Estimated by a model fitted to DFT

We ran estimated HSE on In on Ga's site next to Se on O's site in β-Ga2O3 [C2/m] and found that its pair binding energy (positive means attraction) for In_Ga× + Se_O•• → (In_Ga–Se_O)•• is -0.08 eV.